Neural-network predictions for known or invented materials (not first-principles results)

ML-r2SCAN+rVV10 predicts that Nb₄C₃S₂ [P-3m1] has an energy of formation of -0.88 eV/atom.